- single-layer SnSe2 supported on In(001): ML-r²SCAN+rVV10 with HSE06 band edges (remark: this method failed a lab check) n-type Schottky barrier 0.05 eV
- Sb2S3 (antimony(III) sulfide) in Pnma, sulfur vacancy (Vac_S) diffusion, ion charge: -2, path: the easiest: ML-r²SCAN+rVV10 on a learned potential's paths activation energy for migration 0.64 eV
- Sr2In9Cu2SbPt2 in Fm-3m: ML-r²SCAN+rVV10 shear modulus of elasticity 30.9 GPa
- AgAuO·H2O in P21: ML-r²SCAN heat of formation -0.55 eV per atom
- RhPd2In6 in P-3m1: ML-r²SCAN heat of formation -0.44 eV per atom
- interface between Rh(001) and Hf-terminated SrHfO3(101): ML-r²SCAN+rVV10 (remark: this method failed a lab check) interfacial cleavage energy 1.87 J/m^2
- NiP2O4(TeO3)2 in P-1: ML-r²SCAN+U estimated bandgap 3.91 eV
- Sr3Au2In3 in P-62m, (10-10)-oriented surface: ML-RPBE adsorption energy of atomic carbon at the GGA-RPBE level 3.76 eV
- NaAgZn4Sc2O8 in R-3m: ML-r²SCAN+U static relative permittivity 11.8
- SnLiAuGeS4 in P21/m: ML-r²SCAN+rVV10 hole mass 0.73 m_e
- Sr2HfZrO6 in P21/c, copper interstitial (Cu_i): an ML model of the study of a defect (r²SCAN, against HSE06's band edges) (remark: further charges may be stable) E_form (mid-gap Fermi level, growth conditions favoring the defect) 3.05 eV
- HoAgBi2 in P4/nmm: ML-r²SCAN+rVV10 bulk modulus B 68 GPa
- TlBa5S4 in I4/m: ML-r²SCAN heat of formation -2.02 eV per atom
- Ca2AgSbS4 in Fmm2, calcium on the antimony site (CaSb): ML-HSE06 (remark: further charges may be stable) (0/−1) thermodynamic transition level above the valence band edge 0.06 eV
- KRbLiInF6 in Pmna: ML-r²SCAN bulk modulus B 41.7 GPa
- LaMg2Pt in Cmcm: ML-r²SCAN shear modulus of elasticity 28.4 GPa
- Y5ThN6 in C2/m, (100) surface: ML-r²SCAN surface energy σ 1.08 J/m^2
- BaPtSn in P213, (201)-oriented surface: ML-BEEF-vdW, on RPBE's structures E_ads of CO (BEEF-vdW) -1.16 eV
- Ta0.39K0.32Hf0.22Al0.07O1.68 glass: ML-r²SCAN+rVV10 (remark: a learned potential made the glass) energy of formation -3.09 eV per atom
- MgEr on GaP(001): ML-r²SCAN interface energy -1.73 J/m^2
- Sr4In4Sb2O7 in R3m: ML-HSE06 estimated bandgap 1.04 eV
- FrEu3F10 in R3: ML-r²SCAN (remark: without LO-TO splitting) ω_max(Γ) 467 cm^-1
- ordered Ge0.25Si0.75 in P-4m2, paired Ge-on-Si and Si-on-Ge antisites, charge: 0: ML-r²SCAN close anti-site pair energy -0.04 eV
- Ba3CaGa8(SeO3)16 in P1: ML-HSE06 estimated bandgap 5.46 eV